Within ML-r²SCAN, Fr2Tl2SiPb [P42/mmc] is found to have a bulk modulus B_0 of 16.8 GPa.
Within ML-r²SCAN, the Mg_Zn–Zn_Mg double antisite in ordered Mg0.25Zn0.75Te [I-42m] (charge: 0) is found to have an antisite pair formation energy (nearby sites) of -0.04 eV.
Within ML-r²SCAN, Ac2 Ga1 O14 Sr2 Ta3 [R3m] (remark: without LO-TO splitting) is found to have a maximum zone-center phonon frequency (no LO-TO splitting) of 874 cm⁻¹.
a film of orthorhombic AlTaO4 (001) on fcc Al (100), lattice match 4 was studied in ML-r²SCAN+rVV10 (remark: this method failed a lab check), where its interface separation energy equals 1.20 J/m².
Within ML-r²SCAN+rVV10, ordered Te0.6Se0.4As [C222_1] is found to have an electron effective mass of 0.53 m_e.
Within an ML model of a learned potential, amorphous Ge21Ga15S64 is found to have a mass density of 2.89 g cm⁻³.
Within ML-HSE06, C5H6O4Zn [P2/c] is found to have an estimated energy gap of 6.34 eV.
Cd1 Sn2 Tb1 [P4/mmm] was studied in ML-r²SCAN (remark: 4f levels left out), where its estimated energy gap equals 0.00 eV.